Values estimated by a neural network for real and hypothetical materials:

We ran ML-r2SCAN on crystalline Y on top of amorphous HfSiO4, interfacial oxygen 4.5 nm⁻² (remark: a learned potential made the glass; this method failed a lab check) and found that its effective work function is 3.66 eV.

When the AlP/GaP1−xSbx (x = 0.125) interface, pseudomorphic on GaP0.8125Sb0.1875(110) is calculated with ML-HSE06 + SOC (remark: this method failed a lab check), the ΔEv (first layer relative to the second layer) is -0.89 eV.